Estimates for ideal, clean interfaces

LaInO₃(001)/BeS(110) junction / ML-predicted r2SCAN+rVV10 / work of interfacial separation 2.11 J/m^2
Ce(001) on VSi2(0001) (C40 structure) / ML-predicted r2SCAN+rVV10 (remark: this method has passed no lab check, and failed one on pairs that react) / work of separation (WoS) 2.97 J/m^2
P63/mmc Ti2AlC(0001) on Fm-3m PbS(110) / ML-predicted r2SCAN+rVV10 (remark: this method failed a lab check: work of separation) / work of interfacial separation 2.85 J/m^2
C2/c Ta6S(10-1) on Pm-3m TmAu(110) / ML-predicted r2SCAN+rVV10 / work of interfacial separation 2.69 J/m^2
Mo₅Si₃(100)/Ag₂O(100) junction / ML-predicted r2SCAN+rVV10 (remark: this method failed a lab check: work of separation) / work of interfacial separation 3.98 J/m^2
Ta₂C(0001)/RbTmO₂(101̄1) junction / ML-predicted r2SCAN+rVV10 (remark: this method failed a lab check: work of separation) / work of interfacial separation 0.84 J/m^2
YScO₃(110)/ZnF₂(101) junction / ML-predicted r2SCAN+rVV10 / work of interfacial separation 1.81 J/m^2
SrTl(111)/V(111) junction / ML-predicted r2SCAN+rVV10 / work of interfacial separation 2.41 J/m^2